Estimates from a network trained on simulations for known or invented materials.

With ML-r2SCAN, we obtain for glassy Si-Al-Mg-O (cation ratio Si:Al:Mg = 64:24:12) (remark: a learned potential made the glass) an energy of formation (E$_{form}$) of -3.0 eV/atom.

With ML-r2SCAN, we obtain for glassy Si-Al-Y-Ti-O (cation ratio Si:Al:Y:Ti = 56:27:10:7) (remark: a learned potential made the glass) an energy of formation (E$_{form}$) of -3.1 eV/atom.

With ML-r²SCAN+D3, we obtain for amorphous Sb10As5Te76Se9 (remark: a learned potential made the glass) an energy of formation (E$_{form}$) of 0.1 eV/atom.

Calculations on glassy germanium-antimony-tellurium-selenium (41 at.% Ge, 8 at.% Sb, 32 at.% Te and 19 at.% Se) with ML-r²SCAN+D3 (remark: a learned potential made the glass) yield an energy of formation (E$_{form}$) of 0.0 eV/atom.

With ML-r2SCAN, we obtain for glassy Ta-Al-O (cation ratio Ta:Al = 51:49) (remark: a learned potential made the glass) an energy of formation (E$_{form}$) of -3.0 eV/atom.

Calculations on amorphous Sb30Ge9Se61 with ML-r²SCAN+D3 (remark: a learned potential made the glass) yield an energy of formation (E$_{form}$) of -0.2 eV/atom.

Calculations on amorphous Ge27Sb6Te59Se8 with ML-r²SCAN+D3 (remark: a learned potential made the glass) yield an energy of formation (E$_{form}$) of 0.0 eV/atom.

Calculations on amorphous Ge26Si13S28Se33 with ML-r²SCAN+D3 (remark: a learned potential made the glass) yield an energy of formation (E$_{form}$) of -0.3 eV/atom.